Estimated by a model fitted to DFT

A15 Nb3Te(111)/TiSi2(001) (Fddd)
functional: surrogate r²SCAN+rVV10
interface separation energy: 3.62 J/m2

Fm-3m PbF2(110) on C2/m AlWO4(20-1)
functional: surrogate r²SCAN+rVV10
interface separation energy: 0.37 J/m2

hexagonal ScB2(0001)/rhombohedral MgCN2(01-12)
functional: surrogate r²SCAN+rVV10
remark: this method failed a lab check: work of separation
interface separation energy: 1.14 J/m2

Mo(110) deposited on corundum-type Al2O3(11−20)
functional: surrogate r²SCAN+rVV10
remark: this method failed a lab check: a work of adhesion's change between two substrates
work of interfacial separation per unit area: 2.11 J/m2